Machine-learning estimates

crystal  symmetry  case  method  remark  result
VRu4Si3  Im-3m  -  ML-r2SCAN  -  estimated E_gap 0.00 eV
amorphous Ge28In15As5S52  -  -  ML-r2SCAN+rVV10  a learned potential made the glass  gravimetric density 4.00 g/cm³
a-Fe65Ta10Ge25 (at.%)  -  -  ML-r2SCAN  a learned potential made the glass; the modulus is about 15% above a fully relaxed glass's  elastic modulus 130 GPa
LaAl0.5Lu0.5O3/Ba0.5Sr0.5HfO3 heterostructure, pseudomorphic on CaZrO3(001)  -  -  an ML model of a dielectric-dependent hybrid + spin-orbit coupling  this method failed a lab check  band offset VBM(LaAl0.5Lu0.5O3) − VBM(Ba0.5Sr0.5HfO3) 0.71 eV
ordered Sc2PSe0.5S0.5  I-4m2  -  ML-r2SCAN+rVV10  -  compression modulus 101 GPa
C  R-3m  dilute Sn solute  ML-r2SCAN+rVV10  -  enthalpy of solution from the pure element 7.01 eV
melt-quenched amorphous Zn0.55Al0.45O0.79N0.29  -  -  ML-r2SCAN+rVV10  a learned potential made the glass  elastic modulus 124 GPa
CuMn2SnO6  C2/m  -  ML-r2SCAN  -  modulus of rigidity 36.0 GPa